Estimated by a model fitted to DFT

2H-MoS2 (space group P63/mmc, no. 194), P at the Mo position paired with Cl at the S position
functional: ML-estimated HSE06 hybrid DFT
binding energy (positive if they attract) (Fermi level at mid-gap): 0.92 eV

Ga2O3 (space group C2/m), Mo migration by the interstitial mechanism, β-phase, charge +3
functional: ML-HSE06 hybrid DFT
migration barrier: 1.53 eV

4H-SiC, vanadium at the C position paired with Ti at the Si position
functional: estimated HSE06 hybrid DFT
binding energy (positive if they attract) (Ti_Si(0) + vanadium_C(0) → Ti_Si–vanadium_C(0)): 0.76 eV

Ga1 P1, vanadium interstitial paired with O at the P position
functional: ML-estimated HSE06 hybrid DFT
remark: shallow levels aren't counted
transition level above valence band (0/-1): 2.06 eV